Estimates, from a fitted model

Columns: ML-estimated electron affinity [eV]; ML-estimated volume per atom V₀ [Å³/atom]
GaO$_{2}$F$_{6}$TeBr$_{3}$, 5.03 19.3
CaCs$_{3}$Sb$_{3}$SeTe$_{6}$, 3.14 38
Sr$_{0.9}$Ca$_{0.1}$O, 0.32 16.7
MgN, 1.36 11.3
RbTaN$_{2}$, 1.08 19.5
Br4 Li1 Rb3, 0.88 36
Al$_{2}$In$_{2}$Ag$_{2}$Te$_{3}$S$_{4}$, 3.92 26
PbS$_{2}$, 4.14 24
NaPPbS$_{4}$, 3.24 24
cubic SnH$_{6}$CCl$_{3}$F (Pm$\bar{3}$m), 2.79 15.3
HgS$_{2}$, 4.06 22
MgTl$_{4}$Te$_{7}$, 4.28 33
CsAg, 1.68 45
Zn1.3Sn0.7N2, 4.32 12.8
In$_{10}$B$_{3}$As$_{8}$P$_{5}$, 4.22 23
Cs$_{2}$Se, 0.47 44
FeHgC$_{4}$S$_{4}$O$_{4}$, 3.83 19.9
NaTeCl$_{3}$, 3.65 28
Ar$_{0.9}$Lu$_{0.1}$, 1.36 38
ZnO$_{0.06}$S$_{0.94}$, 3.88 19.3
RbGaClF$_{7}$, 3.13 15.7
Sc2Tl2Te5Ge, 3.71 30
K$_{4}$Sm$_{3}$Sn$_{2}$Cl$_{21}$, 3.18 29
NaK2P, 1.62 31
CsRb$_{2}$As$_{0.8}$Sb$_{0.2}$, 0.71 41
Si$_{0.4}$Cd$_{0.6}$, 3.58 21
CaTe0.85S0.15, 2.84 31
K$_{2}$PtC$_{4}$Br$_{2}$As$_{4}$, 3.07 25
Ru$_{0.94}$Rh$_{0.06}$S$_{1.95}$, 4.57 14.7
Lu$_{2}$Ag$_{3}$Sb$_{3}$S$_{9}$, 3.80 22
SCl$_{4}$, 3.94 28